None of the values below was calculated or measured; each is a machine-learned estimate of what the named method would yield. Some random noise has been added.

Question: For the HfSiO4/Si(001) interface with the Al interstitial (remark: an idealized interface; a learned potential made the glass), what is the segregation energy (negative when the best interface site is more stable than a site inside the semiconductor) in estimated DFT (r2SCAN)? Answer: -2.54 eV.
Within the estimated DFT (r2SCAN) approximation, the interface segregation energy (referenced to the dopant inside the semiconductor, negative if the best interface site attracts it) for the HfGe (FeB type)/Si(110) heterointerface hosting Ga at a site normally held by Si (remark: an idealized interface) takes the value -0.8 eV.
The estimated DFT (r2SCAN) functional places the segregation energy (energy change on moving the dopant from inside the semiconductor to its most stable interface site) for Zn on the Si sublattice at the Si(001) face beneath a layer of Ba0.8La0.2O1.1 (remark: an idealized interface; a learned potential made the glass) at -0.58 eV.
As for the Pd_i defect placed at the PdCu3-on-Si(110) interface (remark: an idealized interface), the segregation energy (dopant energy at the best interface site minus that inside the semiconductor) with estimated DFT (r2SCAN) comes out at -2.05 eV.
Estimated DFT (r2SCAN) predicts the dopant segregation energy (positive if the dopant prefers the semiconductor interior to every interface site) for a single Fe interstitial at the interface of ZrAg on Si(001) (remark: an idealized interface) to be -2.91 eV.
The energy of segregation (dopant at the optimal interface site minus dopant in the semiconductor) that estimated DFT (r2SCAN) assigns to Sn at a site normally held by Si at the interface that Si(111) forms with Rh2Sn (remark: an idealized interface) is -0.2 eV.
